A fitted model's guesses (not calculations)

ML-r2SCAN predicts that Zr₃MnO in Cmcm, no. 63 has a formation energy from the elements of -1.20 eV/atom.
ML-r2SCAN+U predicts that TlNi₂GeVO₇ in P2₁, no. 4 has a formation energy from the elements of -1.72 eV/atom.
ML-r2SCAN predicts that Mg3Ga6As8 in Pmm2 has a formation energy from the elements of -0.51 eV/atom.
ML-r2SCAN+rVV10 predicts that RbSrBiBr₆ in P3̄1c, no. 163 has a formation energy from the elements of -1.60 eV/atom.